Approximate values from a learned model.

Crystal	Symmetry	System	Method	IP [eV]
barium hafnium sulfide (Ba3Hf2S7)	#65	(010) face, from the bulk band edges	ML-HSE06	5.02
O8H10Rb2N2Zn	#15	(010) face, from the bulk band edges	ML-HSE06	6.13
ordered Zn0.5Cd0.5SiAs2	#82	(100) face, from the bulk band edges	ML-r2SCAN	5.20
BiAsSe2S	#160	(0001) face, from the bulk band edges	ML-r2SCAN+rVV10	5.52
cesium chromium vanadium oxide (CsCrV2O7)	#13	(010) face, from the bulk band edges	ML-HSE06	6.08
lithium barium ruthenium oxide (LiBa3RuO6)	#167	(11-20) face, from the bulk band edges	ML-HSE06	3.78
Rb3Br2Cl	#139	(102) face, from the bulk band edges	ML-r2SCAN+rVV10	6.01
sodium tetrathioarsenate (Na3AsS4)	#114	(001) face, from the bulk band edges	ML-HSE06	6.19
Sn2GeO6	#44	(103) face, from the bulk band edges	ML-r2SCAN	8.13
Ca2GeSe4	#62	(021) face, from the bulk band edges	ML-HSE06	6.53
zinc cobalt aluminum oxide (ZnCoAlO4)	#91	(110) face, from the bulk band edges	ML-r2SCAN	6.10
C12H11NO4	#2	(01-1) face, from the bulk band edges	ML-HSE06	5.98